Task: estimate the ML-HSE06 result for Ba₁₁P₁₀ (space group Immm).
Answer: estimated bandgap 1.07 eV